Neural-network predictions for real and hypothetical materials (not calculations):

Calculations on hexagonal Al2BeNdO7Y (space group P-62c) with ML-r2SCAN, of the electrons alone, at long wavelengths yield a birefringence of 0.019. Calculations on orthorhombic B12BaC2 (space group Imma) with ML-r2SCAN yield a birefringence of 0.112. Calculations on Bi2Ge2O7 (space group P1) with ML-r2SCAN and HSE06 yield a birefringence of 0.091. Calculations on RaSr2CaV8N16 (space group C2/c) with ML-HSE06 yield a birefringence of 0.306. Calculations on monoclinic AlGaS3 (space group Cm) with ML-r2SCAN, of the electrons alone, at long wavelengths yield a birefringence of 0.106. Calculations on trigonal Ca5O15Ta4 (space group P-3m1) with ML-HSE06 yield a birefringence of 0.087. Calculations on Gd2Ge2O7 (space group Fd-3m) with ML-r2SCAN and HSE06 yield a birefringence of 0.000. With ML-PBE0, of the electrons alone, at long wavelengths, we obtain for NaBeBO3 (space group P-1) a birefringence of 0.078. With ML-r2SCAN, of the electrons alone, at long wavelengths, we obtain for monoclinic In7Ir9S24 (space group C2/m) a birefringence of 0.117. Calculations on monoclinic Ge2O7Sc2 (space group C2/m) with ML-r2SCAN yield a birefringence of 0.051. Calculations on Cs2Se3 (space group Cmc21) with ML-r2SCAN and r2SCAN+rVV10 yield a birefringence of 0.540. Calculations on Sc2TeO6 (space group P212121) with ML-r2SCAN and HSE06 yield a birefringence of 0.034. With ML-r2SCAN, we obtain for monoclinic ClDyMoO4 (space group C2/m) a birefringence of 0.114. With ML-HSE06, we obtain for Gd2C2O7 (space group P1) a birefringence of 0.095. Calculations on monoclinic Cr2MnSSe3 (space group Cm) with ML-r2SCAN yield a birefringence of 0.215. With ML-HSE06, we obtain for tetragonal Bi2Hf2O5S2 (space group I4/mmm) a birefringence of 0.069. With ML-HSE06, we obtain for orthorhombic F7GaTl2Zn (space group Imm2) a birefringence of 0.019. Calculations on Cs6EuAs3ClO8 (space group P-1) with ML-r2SCAN yield a birefringence of 0.044. With ML-r2SCAN, we obtain for rhombohedral O3TiZn (space group R3c) a birefringence of 0.126. Calculations on tetragonal GeHf2O8Si (space group I-42m) with ML-HSE06, of the electrons alone, at long wavelengths yield a birefringence of 0.049. With ML-r2SCAN and r2SCAN+rVV10, we obtain for orthorhombic BiHO6S2 (space group Cmc21) a birefringence of 0.146. With ML-PBEsol+U, we obtain for orthorhombic CaO7Zr3 (space group Pnma) a birefringence of 0.066. With ML-HSE06, we obtain for MgSe4Yb2 spinel a birefringence of 0.009. With ML-HSE06, we obtain for trigonal MnS14Si2Y6 (space group P3) a birefringence of 0.007. Calculations on monoclinic Al3Ba3N5 (space group C2/c) with ML-r2SCAN yield a birefringence of 0.071. Calculations on ZnSiAs2 (space group I-42d) with ML-r2SCAN yield a birefringence of 0.020. Calculations on triclinic Al6MgS2Se3Te5 (space group P-1) with ML-HSE06 yield a birefringence of 0.075. Calculations on orthorhombic GeMgTe (space group Pca21) with ML-r2SCAN yield a birefringence of 0.191. With ML-HSE06, we obtain for tetragonal CaSn3Te4 (space group P4/mmm) a birefringence of 0.893. Calculations on orthorhombic Mg5O21Sr10 (space group Ibam) with ML-HSE06 yield a birefringence of 0.049. Calculations on CuZn3AlS5 (space group P1) with ML-HSE06+D3, of the electrons alone, at long wavelengths yield a birefringence of 0.015. With ML-HSE06, we obtain for rhombohedral Nb2O11Se2 (space group R-3m) a birefringence of 0.111.